Surrogate-model predictions

With surrogate r2SCAN+rVV10, we obtain for Ti₅Si₃(0001) on SrTiN₂(001) (remark: this method failed a lab check: work of separation) an ideal work of separation (W_sep) of 1.79 J/m².
With surrogate r2SCAN+rVV10, we obtain for P4/mmm NbIr(110) on I4/mmm Pt2Si(112) an ideal work of separation (W_sep) of 4.1 J/m².
With surrogate r2SCAN+rVV10, we obtain for the interface between Mg(0001) and RuB₂(110) (remark: this method has passed no lab check, and failed one on pairs that react) a separation work of 2.57 J/m².
With surrogate r2SCAN+rVV10, we obtain for Fm-3m TiC(100) on Fd-3m LaRu2(100) an ideal work of separation (W_sep) of 2.73 J/m².
Calculations on ScPt₃(100) on ZnAl₂Te₄(100) with surrogate r2SCAN+rVV10 (remark: this method failed a lab check: work of separation) yield an ideal work of separation (W_sep) of 2.12 J/m².
With surrogate r2SCAN+rVV10, we obtain for P-6m2 WC(10-10) on R-3m KBiS2(10-14) (remark: this method failed a lab check: work of separation) an ideal work of separation (W_sep) of 0.84 J/m².
With surrogate r2SCAN+rVV10, we obtain for Co₂MnSi(110) on YSi(010) an ideal work of separation (W_sep) of 2.61 J/m².
Calculations on Sc₃InN(111) on HfB₂(0001) with surrogate r2SCAN+rVV10 yield an ideal work of separation (W_sep) of 5.64 J/m².
With surrogate r2SCAN+rVV10, we obtain for Al(001) on V-ended V3Si(111) (A15 structure) (remark: this method has passed no lab check, and failed one on pairs that react) a separation work of 3.59 J/m².
Calculations on Al(111) on CdUO₄(010) with surrogate r2SCAN+rVV10 (remark: this method failed a lab check: work of separation) yield an ideal work of separation (W_sep) of 1.39 J/m².
With surrogate r2SCAN+rVV10, we obtain for Pcca BiGaO3(100) on Pmc21 AlInN2(010) [wurtzite (10-10)] an ideal work of separation (W_sep) of 2.06 J/m².
With surrogate r2SCAN+rVV10, we obtain for Al3Sc(111) on LiTaO3(11−20) (lithium niobate structure) (remark: this method failed a lab check: a work of adhesion's change between two substrates) a separation work of 1.54 J/m².
Calculations on CsBr(100) on ZnGa₂O₄(100) with surrogate r2SCAN+rVV10 yield an ideal work of separation (W_sep) of 0.93 J/m².
With surrogate r2SCAN+rVV10, we obtain for Im-3m W(100) on I4/mcm V5Si3(110) an ideal work of separation (W_sep) of 6.39 J/m².
With surrogate r2SCAN+rVV10, we obtain for Cr(100) on Nb₃Te₄(10-10) an ideal work of separation (W_sep) of 1.6 J/m².
With surrogate r2SCAN+rVV10, we obtain for CrB₄(001) on K₃Sb(0001) (remark: this method failed a lab check: work of separation) an ideal work of separation (W_sep) of 0.81 J/m².